V₂Sb₂₄PtWO₄₄ (space group #2), one antimony and one vanadium atom with their lattice sites swapped, charge: 0 / ML-r2SCAN+U / energy to exchange two nearby atoms 1.33 eV
Sr₂Pt₂Au (space group #64), one platinum and one strontium atom with their lattice sites swapped, charge: 0 / ML-r²SCAN / energy to exchange two nearby atoms 3.87 eV
ordered HfSn₀.₈₇₅Ge₀.₁₂₅O₄ (space group #69), one hafnium and one germanium atom with their lattice sites swapped, charge: 0 / ML-r²SCAN / energy to exchange two nearby atoms -0.11 eV
Ti₃Ni₄P (space group #47), one phosphorus and one titanium atom with their lattice sites swapped, charge: 0 / ML-r²SCAN / energy to exchange two nearby atoms 1.69 eV